# ML estimates for materials that may not exist

When hydrogen at an interstitial site (Hᵢ) in silver mercury aluminum sulfide AgHg₂AlS₄ (I4̄2m, #121) is calculated with ML-r2SCAN with HSE06 band edges (remark: further charges may be stable), the (0/+) thermodynamic transition level above the valence band edge is 1.55 eV.